ML-r²SCAN predicts that (SiO2)0.883(Ta2O5)0.078(Y2O3)0.039 glass (remark: a learned potential made the glass) has a predicted Eg including tail states of 4.23 eV.
ML-r2SCAN+U gives RuTi3O8 in P2/m, #10 an electron effective mass of 2.39 mₑ.
ML-r2SCAN+U gives Mn5Pt4Rb2TeO18 in P-3m1, #164 a predicted VBM–CBM gap of 1.66 eV.
ML-r²SCAN gives Hf6ONb in Amm2, #38 a plasma frequency of 2.84 eV.
ML-r2SCAN with HSE06 band edges predicts that F-terminated diamond (100) covered by PdGa (remark: this method failed a lab check) has a φBn of 1.45 eV.
ML-r2SCAN+rVV10 gives InTl2NaS3 in P2_1/m, #11 an electron effective mass of 0.38 mₑ.
ML-r2SCAN+rVV10 gives MoSi2 (110) (molybdenum disilicide type) covered by CuZn (110) (remark: this method failed a lab check) a work of separation of 2.97 J m⁻².
ML-r2SCAN+rVV10 gives SnO2-terminated BaSnO3 (001) (cubic perovskite type) covered by Cu (111) (remark: this method failed a lab check) a work of separation of 1.56 J m⁻².
an ML model of a dielectric-dependent hybrid + SOC gives the NaSbO3/Ca0.5Pb0.5Sn0.5Ti0.5O3 interface on La0.5Y0.5Ga0.25Sc0.75O3(001) (remark: this method failed a lab check) a valence-band edge of NaSbO3 above that of Ca0.5Pb0.5Sn0.5Ti0.5O3 of -1.76 eV.
ML-DD-RSH-CAM predicts that a N substitutional on O (NO) in La2O3 in Ia-3, #206 (remark: further charges may be stable) has a (0/−1) acceptor level above the valence band of 3.28 eV.
ML-HSE06 predicts that amorphous Ta34Al29Mg27Si10 oxide (remark: a learned potential made the glass) has a predicted Eg including tail states of 5.08 eV.
ML-r2SCAN+rVV10 predicts that Ba3Na4As4 in Immm, #71 (temperature: 300) has an isotopically pure average lattice thermal conductivity at 300 K (r2SCAN, BTE) of 1.27 W/m·K.
an ML model of the study of adsorption in HSE06 (starting from r2SCAN's structures) predicts that the (001) TiCe2P2 surface in C2/m, #12 has an E_ads(H) from HSE06 of -0.87 eV.
ML-r²SCAN gives (SiO2)0.705(SnO2)0.259(Bi2O3)0.036 glass (remark: a learned potential made the glass) a static relative permittivity of 6.29.
ML-r2SCAN+rVV10 predicts that Ga4SnAs2Se in I-42m (at 300 K) has a lattice thermal conductivity κ_pure of isotopically pure material of 13.7 W/m·K.
ML-r²SCAN gives Mg2GeS4 in Pnma, #62 a static dielectric constant κ of 9.2.
ML-r²SCAN gives BeB2ON2 in P3m1, #156 a high-frequency dielectric constant of 4.08.
ML-r²SCAN gives Pt8Al16Ti6Na in P-6m2, #187 a bulk elastic modulus of 136 GPa.
ML-HSE06 + SOC gives the In0.125Al0.75Ga0.125N/AlN interface on Al0.1875Ga0.8125N(0001) (remark: this method failed a lab check) a conduction-band edge of AlN above that of In0.125Al0.75Ga0.125N of 0.95 eV.
ML-PBEsol gives Yb10Si2Ni2GeSb in I4/mcm, #140 an enthalpy of formation of -0.59 eV atom⁻¹.
ML-RPBE predicts that the (201) VZr3O4 surface in Cmmm, #65 has a ΔE_H (RPBE) of -0.56 eV.
ML-r2SCAN+U gives Rh3Cu9Co2Al4O18 in P6_3/mcm, #193 a bulk elastic modulus of 185 GPa.
ML-r²SCAN predicts that AgLa3SiSe7 in P6_3, #173 has a static dielectric constant κ of 16.3.
ML-r²SCAN gives Zn2TaNi2Al5 in P4/mbm an enthalpy of formation of -0.31 eV atom⁻¹.